Estimates for ideal, clean interfaces

Compound	Method	Remark	W_sep [J/m2]
YSe(100) (Fm-3m)/C(111) (Fd-3m) junction	surrogate r²SCAN+rVV10	this method failed a lab check: work of separation	3.3
Pt(100) (Fm-3m)/ScSi(001) (Cmcm) junction	surrogate r²SCAN+rVV10	-	4.9
Ti3AlN(110) (Pm-3m)/Nb3Al2C(110) (P4132) junction	surrogate r²SCAN+rVV10	-	4.2
Tm(10-11) (P63/mmc)/Nb3Te(111) (Pm-3n) junction	surrogate r²SCAN+rVV10	-	3
TiAl(110) (P4/mmm)/NdZn(100) (Pm-3m) junction	surrogate r²SCAN+rVV10	-	2.6
NbN(100) (Fm-3m)/PbTe(110) (Fm-3m) junction	surrogate r²SCAN+rVV10	this method failed a lab check: work of separation	1
Cmmm Ta5B6(010) on Fm-3m ThN(100)	surrogate r²SCAN+rVV10	-	3.1
Zr5Al3C(0001) (P63/mcm)/LuPd(111) (Pm-3m) junction	surrogate r²SCAN+rVV10	-	3.8
SrNbO3(010) (Pnma)/SrTiO3(110) (Pm-3m) junction	surrogate r²SCAN+rVV10	this method failed a lab check: work of separation	1.7
Fe(111) (Im-3m)/Nb(110) (Im-3m) junction	surrogate r²SCAN+rVV10	-	4.6
Pt(111) (Fm-3m)/ZrIr3(110) (Pm-3m) junction	surrogate r²SCAN+rVV10	-	4.7
B-terminated MgB2(0001) (aluminium diboride structure) covered by CoAl(110)	surrogate r²SCAN+rVV10	this method has passed no lab check, and failed one on pairs that react	4.8
V8N(100) (P42/mnm)/VN(100) (Fm-3m) junction	surrogate r²SCAN+rVV10	-	4.5
TiRu(100) (Pm-3m)/La(111) (Fm-3m) junction	surrogate r²SCAN+rVV10	-	3.9
Ti2AlN(0001) (P63/mmc)/VB2(10-11) (P6/mmm) junction	surrogate r²SCAN+rVV10	-	4.9
PtSi(101) (Pnma)/Co2MnSn(111) (Fm-3m) junction	surrogate r²SCAN+rVV10	-	3.8
Cmcm NiB(010) on P4mm PbTiO3(100)	surrogate r²SCAN+rVV10	this method failed a lab check: work of separation	1.2
Ti6O(0001) (P-31c)/AuSn(0001) (P63/mmc) junction	surrogate r²SCAN+rVV10	-	3.6
F-43m GaN(100) on F-43m InSb(110)	surrogate r²SCAN+rVV10	-	2.3
P21/m Nb2Se3(10-1) on Immm K2PtS2(001)	surrogate r²SCAN+rVV10	this method failed a lab check: work of separation	0.4
MgSiN2(100) (β-NaFeO2 structure) covered by Cu(111)	surrogate r²SCAN+rVV10	this method failed its lab check	1.8
Pd(110) (Fm-3m)/AlTi4N3(0001) (P63/mmc) junction	surrogate r²SCAN+rVV10	-	5.3
Fm-3m Co2MnGa(100) on Cmc21 Y3GaO6(110)	surrogate r²SCAN+rVV10	this method failed a lab check: work of separation	1.5
P6/mmm LaZn5(10-10) on I4/mcm Co2B(101)	surrogate r²SCAN+rVV10	-	3.4